Crystal	Space group	Case	Method	Remark	Result
C20H20Te2	P-1	-	ML-r2SCAN+rVV10 shifted to the HSE06 gap	-	birefringence at long wavelengths 0.35
HfP2Se7	C2/c	-	ML-HSE06	-	estimated least direct gap 1.88 eV
monoclinic ThPO4F	C2/m	at 300 K	ML-r2SCAN	-	median lifetime (heat carriers) 6.5 ps
rhombohedral Sc4Te2PtS	R-3m	-	ML-r2SCAN	-	density 6.17 g/cm³
hexagonal Bi2NiY6	P-62m	-	ML-r2SCAN+rVV10	-	states at the Fermi level 0.550 per eV per atom
hexagonal Pd3Y3Ge2	P63/mcm	-	ML-r2SCAN	-	reflectance (633 nm) 48.9 %
orthorhombic CaSb2 (calcium diantimonide)	Cmcm	-	ML-r2SCAN+rVV10	-	sunlight absorbed by an opaque piece 38.7 %
tetragonal SnZn2Ag2	P4/mbm	-	ML-r2SCAN	-	sunlight absorbed by an opaque piece 17.1 %
tetragonal Cu2MgY2	P4/mbm	-	ML-r2SCAN	-	vibrational free energy (200 K) -5.0 meV/atom
monoclinic TiF4 (titanium tetrafluoride)	P21/c	-	ML-r2SCAN+U+rVV10	-	Debye temperature of the mean phonon frequency 616 K
monoclinic Cu3Cr9Y4Ca2	Cm	-	ML-r2SCAN	-	interband ε2 (0.5 eV) 51
orthorhombic SnBa7N6	Ibam	at 300 K	ML-r2SCAN	-	heat capacity weighted anharmonic linewidth percent of frequency 6.54
HfRh	R-3m	-	ML-r2SCAN+rVV10	probably metallic, and in good metals electrons carry most of the heat	minimum lattice thermal conductivity 0.685 W/(m K)
orthorhombic Co3TiMg2	Cmmm	-	ML-r2SCAN	-	universal anisotropy index 0.221
IrO2(110)/Ge2Sb2Te5(0001) interface	-	-	ML-r2SCAN+rVV10 with HSE06 band edges	this method failed a lab check	hole barrier 0.12 eV
monoclinic Sn2Ba3P4	P21/c	-	ML-r2SCAN+rVV10	-	elastic constant (C66) 27.9 GPa
SrBa7Sc4Nb4O24	P-43m	-	ML-r2SCAN	-	Young's modulus 245 GPa
orthorhombic Sn2Sr3Zn	Pmc21	-	ML-r2SCAN	-	total infrared intensity 1282 km/mol
TaNbBeC	P-3m1	-	ML-r2SCAN	-	reflectance (dip in reflectance) 43.6 %
Rb6CaCl8	Fm-3m	-	ML-r2SCAN+rVV10 shifted to the HSE06 gap	-	efficiency of an ideal solar cell 0.5 μm thick by direct absorption 0.0 %
HfTeOx glass (Hf:Te = 96:4)	-	-	ML-r2SCAN+rVV10	a learned potential made the glass	mean bond length 2.103 Å
orthorhombic AgRb2F3Cl	Amm2	-	ML-r2SCAN+rVV10 shifted to the HSE06 gap	-	efficiency of an ideal solar cell 0.5 μm thick by direct absorption 4.7 %
orthorhombic Sn3BiCa4Sr12Sb10	Pnma	-	ML-r2SCAN+rVV10	-	Young's modulus 57 GPa
BiOI(001) on MgS(100)	-	-	ML-r2SCAN+rVV10 with HSE06 band edges	-	conduction offset (film less substrate) -2.94 eV